Surrogate-model predictions

estimated r²SCAN+rVV10 predicts that RbCl(100) (Fm-3m)/C(100) (Fd-3m) has a work of separation (WoS) of 0.33 J/m^2. estimated r²SCAN+rVV10 predicts that the La(111)/Al2O3(11−20) (corundum structure) interface (remark: this method failed a lab check: a work of adhesion's change between two substrates) has an interfacial cleavage energy of 1.62 J/m^2. estimated r²SCAN+rVV10 gives FeNi3(111) (Pm-3m)/Zr(0001) (P63/mmc) a work of separation (WoS) of 4.58 J/m^2. estimated r²SCAN+rVV10 predicts that BaNb4O6(001) (P4/mmm)/Sr2Nb2O7(010) (Cmc21) (remark: this method failed a lab check: work of separation) has a work of separation (WoS) of 1.15 J/m^2. estimated r²SCAN+rVV10 gives Ni(100) (Fm-3m)/W(111) (Im-3m) a work of separation (WoS) of 4.66 J/m^2. estimated r²SCAN+rVV10 gives BaNb7O9(001) (P4/mmm)/CsN3(100) (I4/mcm) (remark: this method failed a lab check: work of separation) a work of separation (WoS) of 0.95 J/m^2. estimated r²SCAN+rVV10 gives the NiAl(110)/MgTiO3(10−14) (ilmenite structure) interface (remark: this method failed a lab check: a work of adhesion's change between two substrates) an interfacial cleavage energy of 1.19 J/m^2. estimated r²SCAN+rVV10 predicts that Pm-3m TiTc(111) on Fm-3m NiSi2(110) has a work of separation (WoS) of 4.52 J/m^2. estimated r²SCAN+rVV10 predicts that Ag3AsS3(11-20) (R3c)/LaP(100) (Fm-3m) has a work of separation (WoS) of 1.02 J/m^2. estimated r²SCAN+rVV10 predicts that Fd-3m MgRh2O4(100) on Fm-3m SrSe(100) has a work of separation (WoS) of 1.81 J/m^2. estimated r²SCAN+rVV10 predicts that TiSi2(010) (Fddd)/BaSe3(100) (P-421m) (remark: this method failed a lab check: work of separation) has a work of separation (WoS) of 1.56 J/m^2. estimated r²SCAN+rVV10 gives Fm-3m Pd(100) on Cmcm NbB(010) a work of separation (WoS) of 4.99 J/m^2.